Estimated by a model fitted to DFT

Task: estimate the ML-HSE06 result for the Se_O-Si_Al pair in alpha-Al2O3 (R-3c) (remark: shallow levels aren't counted).
Answer: position of the +1/-1 level above the VBM 6.67 eV

Task: estimate the surrogate r2SCAN result for the +3 state of vacancy-assisted As on Si sites (with V_Si) in SiC (P63mc) (4H).
Answer: migration barrier 6.18 eV